BiLa4TeSe2 (P2/m) by ML-r2SCAN+rVV10 → resistivity times mean free path along best axis 25 ×10⁻¹⁶ Ω m²
Ni2MnLa2 (Immm) by ML-r²SCAN → resistivity times mean free path along best axis 16 ×10⁻¹⁶ Ω m²
Ru5Cu2Sb (I4/mmm) by ML-r²SCAN → resistivity times mean free path along best axis 9 ×10⁻¹⁶ Ω m²
Ba2Zr10Ge3Rh9 (P4/mmm) by ML-r²SCAN → resistivity times mean free path along best axis 16 ×10⁻¹⁶ Ω m²
Pd2MgSb (P-62m) by ML-r2SCAN+rVV10 → resistivity times mean free path along best axis 14 ×10⁻¹⁶ Ω m²
Hf4SiPN2 (Pm) by ML-r²SCAN → resistivity times mean free path along best axis 15 ×10⁻¹⁶ Ω m²
Sc7P4 (C2/m) by ML-r²SCAN → resistivity times mean free path along best axis 25 ×10⁻¹⁶ Ω m²
BaCaPdO4 (I4mm) by ML-r²SCAN → resistivity times mean free path along best axis 56 ×10⁻¹⁶ Ω m²
Ga4GeBi3 (I4/mcm) by ML-r2SCAN+rVV10 → resistivity times mean free path along best axis 16 ×10⁻¹⁶ Ω m²
Mn2TaB4 (C2/m) by ML-r²SCAN → resistivity times mean free path along best axis 13 ×10⁻¹⁶ Ω m²
In2Ga17 (R-3m) by ML-r²SCAN → resistivity times mean free path along best axis 10 ×10⁻¹⁶ Ω m²
Zr3P (R-3c) by ML-r²SCAN → resistivity times mean free path along best axis 17 ×10⁻¹⁶ Ω m²
Th6PdN4 (Cmcm) by ML-r²SCAN → resistivity times mean free path along best axis 15 ×10⁻¹⁶ Ω m²
SrPt2In2 (I4/mmm) by ML-r²SCAN → resistivity times mean free path along best axis 11 ×10⁻¹⁶ Ω m²
Hg2Pt4AgGa3 (I4mm) by ML-r²SCAN → resistivity times mean free path along best axis 12 ×10⁻¹⁶ Ω m²
IrNi2Co7 (C2/m) by ML-r²SCAN → resistivity times mean free path along best axis 7 ×10⁻¹⁶ Ω m²